These calculated values have been blurred a little, so none is exact

## o-hafnium(IV) oxide (Pca2$_1$, orthorhombic), (Mg$_{Hf}$–V$_{O}$) defect complex
approximate hybrid DFT (HSE06) results
(-2/-4) defect level above the top of the valence band: 5.91 eV